Predictions of a model fitted to DFT for known or invented materials (not first-principles results).

Task: estimate the ML-DFT (r2SCAN) result for ordered Ti₁.₅Hf₀.₅In in P4/mmm, No. 123.
Answer: largest intraband plasma frequency 3.1 eV

Task: estimate the ML-DFT (r2SCAN) result for Sr₂AlSb₂ in C2/m, No. 12.
Answer: largest intraband plasma frequency 1.7 eV